Approximate values from a learned model for known or invented materials (not first-principles results):

With ML-DFT (r2SCAN), we obtain for Mg5B2 (I4/mcm, #140) an estimated band gap of 0.00 eV.